# Properties predicted by machine learning for real and hypothetical materials (not calculations)

Crystal  Space group  Case  Method  Result
TlZr₂PS₂  P3̄m1, No. 164  -  ML-r2SCAN  cohesion energy 5.22 eV per atom
La2Pt4InSn3  P-4m2  -  ML-r2SCAN  Drude plasma energy (maximum over directions) 4.80 eV
Co4Zn11  P-1  -  ML-r2SCAN  visible transmittance T_vis at a film thickness of 10 nm 20.9 %
RbY2Sb3AsAu8  P-6m2  -  ML-r2SCAN  absorptive part ε2 of the interband dielectric function averaged from 800 to 2500 nm 26.6
CaCrC  P4/nmm  -  ML-r2SCAN+rVV10  dielectric loss factor ε″ at 633 nm wavelength 9.9
CuTi₃Ir₄  R3m, No. 160  -  ML-r2SCAN  ε2 at 0.75 eV excluding the intraband (Drude) term 29.6
Si₃As₂Se₈  Pccm, No. 49  at 300 K  ML-r2SCAN  v_median of heat-carrying phonons 1.45 km/s
Rh₂CuGa₃  P3̄m1, No. 164  -  ML-r2SCAN  density of states at the Fermi energy 0.388 per eV per atom